A fitted model's guesses for materials that may not exist (not simulated directly)

crystal, space group, system, theory, result
Cs4Ag2Te3, No. 6, 300 K, ML-r2SCAN+rVV10, lattice contribution to thermal conductivity in the isotopically pure limit 0.34 W m-1 K-1
Li2Mg2Ge4O11, No. 2, 300 K, ML-DFT (r2SCAN), lattice contribution to thermal conductivity in the isotopically pure limit 1.82 W m-1 K-1
sodalite (Na4Al3Si3O12Cl), -, 300 K, ML-DFT (r2SCAN), lattice contribution to thermal conductivity in the isotopically pure limit 4.6 W m-1 K-1
Cs3Ca4In4BrO11, No. 4, 300 K, ML-DFT (r2SCAN), lattice contribution to thermal conductivity in the isotopically pure limit 1.39 W m-1 K-1
TiSiGeIrO8, Pbcm, at 300 K, ML-DFT (r2SCAN), lattice contribution to thermal conductivity in the isotopically pure limit 18.2 W m-1 K-1
Mg3CrRuF12, No. 148, 300 K, ML-DFT (r2SCAN), lattice contribution to thermal conductivity in the isotopically pure limit 7.3 W m-1 K-1
Al2Ga2Se3S3, No. 12, -, ML-DFT (r2SCAN), direction-averaged phonon thermal conductivity of the isotopically pure crystal at room temperature from the Boltzmann transport equation with r2SCAN 5.9 W m-1 K-1
K2LaInI6, No. 146, -, ML-r2SCAN+rVV10, direction-averaged phonon thermal conductivity of the isotopically pure crystal at room temperature from the Boltzmann transport equation with r2SCAN 0.283 W m-1 K-1
SrPt4P6, No. 15, 300 K, ML-DFT (r2SCAN), lattice contribution to thermal conductivity in the isotopically pure limit 16.7 W m-1 K-1
Cu6Ge3As4Se9S6, No. 160, 300 K, ML-r2SCAN+rVV10, lattice contribution to thermal conductivity in the isotopically pure limit 1.84 W m-1 K-1
Na2VNi2AgF12, Aea2, at 300 K, ML-r2SCAN+U, lattice contribution to thermal conductivity in the isotopically pure limit 1.12 W m-1 K-1
CaAlBS2O2, No. 121, temperature: 300, ML-DFT (r2SCAN), direction-averaged phonon thermal conductivity of the isotopically pure crystal at room temperature from the Boltzmann transport equation with r2SCAN 5.6 W m-1 K-1
Sr2MgIrO6, P21/c, at 300 K, ML-DFT (r2SCAN), lattice contribution to thermal conductivity in the isotopically pure limit 3.3 W m-1 K-1
InGa4B12Sb3As14, No. 12, 300 K, ML-r2SCAN+rVV10, lattice contribution to thermal conductivity in the isotopically pure limit 19.6 W m-1 K-1
CuBe2GaTe4, P1, -, ML-r2SCAN+rVV10, direction-averaged phonon thermal conductivity of the isotopically pure crystal at room temperature from the Boltzmann transport equation with r2SCAN 16.7 W m-1 K-1
Li2SrGeS4, I-42m, at 300 K, ML-DFT (r2SCAN), lattice contribution to thermal conductivity in the isotopically pure limit 3.5 W m-1 K-1
LaAlO3, No. 62, -, ML-DFT (r2SCAN), direction-averaged phonon thermal conductivity of the isotopically pure crystal at room temperature from the Boltzmann transport equation with r2SCAN 8.6 W m-1 K-1
Ba3Ga(BO3)3, R-3, at 300 K, ML-DFT (r2SCAN), lattice contribution to thermal conductivity in the isotopically pure limit 2.98 W m-1 K-1
Rb4Cu2BiSb, No. 38, temperature: 300, ML-r2SCAN+rVV10, direction-averaged phonon thermal conductivity of the isotopically pure crystal at room temperature from the Boltzmann transport equation with r2SCAN 0.53 W m-1 K-1
Ho(OH)2F, No. 11, 300 K, ML-r2SCAN+rVV10, lattice contribution to thermal conductivity in the isotopically pure limit 5.9 W m-1 K-1
Ba3GaN3, No. 19, 300 K, ML-DFT (r2SCAN), lattice contribution to thermal conductivity in the isotopically pure limit 1.26 W m-1 K-1
PdGaO3, No. 185, -, ML-DFT (r2SCAN), direction-averaged phonon thermal conductivity of the isotopically pure crystal at room temperature from the Boltzmann transport equation with r2SCAN 16.6 W m-1 K-1
NaSbTe2, No. 166, -, ML-DFT (r2SCAN), direction-averaged phonon thermal conductivity of the isotopically pure crystal at room temperature from the Boltzmann transport equation with r2SCAN 1.11 W m-1 K-1
CsKMgCl4, No. 62, 300 K, ML-DFT (r2SCAN), lattice contribution to thermal conductivity in the isotopically pure limit 0.41 W m-1 K-1
BaNb2O4, Cmm2, temperature: 300, ML-DFT (r2SCAN), direction-averaged phonon thermal conductivity of the isotopically pure crystal at room temperature from the Boltzmann transport equation with r2SCAN 14.5 W m-1 K-1
FeAg2GeB6Se5, P-1, temperature: 300, ML-DFT (r2SCAN), direction-averaged phonon thermal conductivity of the isotopically pure crystal at room temperature from the Boltzmann transport equation with r2SCAN 1.82 W m-1 K-1
Cu2BiFeO4, No. 164, -, ML-DFT (r2SCAN), direction-averaged phonon thermal conductivity of the isotopically pure crystal at room temperature from the Boltzmann transport equation with r2SCAN 7.7 W m-1 K-1
Ag2In2TeS3, No. 5, -, ML-DFT (r2SCAN), direction-averaged phonon thermal conductivity of the isotopically pure crystal at room temperature from the Boltzmann transport equation with r2SCAN 0.68 W m-1 K-1
RuCl2O7, No. 2, 300 K, ML-DFT (r2SCAN), lattice contribution to thermal conductivity in the isotopically pure limit 2.08 W m-1 K-1
V2SbH3O9, No. 12, 300 K, ML-DFT (r2SCAN), lattice contribution to thermal conductivity in the isotopically pure limit 3.06 W m-1 K-1
PbV12O30, No. 1, 300 K, ML-r2SCAN+U, lattice contribution to thermal conductivity in the isotopically pure limit 1.81 W m-1 K-1
Zn2PdO4(SeO3), No. 11, -, ML-DFT (r2SCAN), direction-averaged phonon thermal conductivity of the isotopically pure crystal at room temperature from the Boltzmann transport equation with r2SCAN 2.48 W m-1 K-1